# A fitted model's guesses for possibly hypothetical materials

We ran ML-PBEsol+U on GdTaO3 (Pnma) (remark: without LO-TO splitting) and found that its top zone-centre optical mode is 678 1/cm. We ran ML-HSE06 on CePu2N4 (Fd-3m) and found that its high-frequency dielectric constant is 10.3. We ran ML-DD-RSH-CAM with spin-orbit coupling on KBiO2 (C2/c) and found that its estimated Eg is 3.76 eV. When amorphous Ge83Bi17 oxide is calculated with ML-r2SCAN+rVV10 (remark: a learned potential made the glass), the Young's modulus E is 43.7 GPa. We ran ML-r²SCAN on Cu2MgGeSe3S (Cm) and found that its valence-band hole effective mass is 0.79 m_e. When amorphous Ba46As10Se44 is calculated with ML-r²SCAN (remark: a learned potential made the glass), the static k value is 16.9. When the GaAs–In0.0625Al0.875Ga0.0625P heterointerface on a (001) ZnS substrate is calculated with ML-HSE06 + SOC (remark: this method failed a lab check), the conduction band offset Ec(second layer) − Ec(first layer) is -0.48 eV. We ran ML-r²SCAN on SrNi3 (Pm-3m) and found that its shear modulus is 35.9 GPa. When Cs6TiMnI6Cl5 (C2/c) is calculated with ML-r2SCAN+U+rVV10, the incompressibility is 14.6 GPa. When CuGaSe2 (110) covered by BaNb2O6 (010) is calculated with ML-r2SCAN+rVV10 with HSE06 band edges, the valence band offset Ev(film) − Ev(substrate) is -3.31 eV. When interstitial calcium (Ca_i) diffusion in pentacalcium fluoride triphosphate (P63/m) (ion charge: 2, path: the easiest) is calculated with ML-r2SCAN on a learned potential's paths, the migration energy barrier is 1.19 eV. When the β-Al1.25In0.5Ga0.25O3–β-(AlxGa1−x)2O3 (x = 0.375) heterointerface on a (010) β-Al1.25In0.25Ga0.5O3 substrate is calculated with an ML model of a dielectric-dependent hybrid + SOC (remark: this method failed a lab check), the valence band offset Ev(first layer) − Ev(second layer) is -0.14 eV.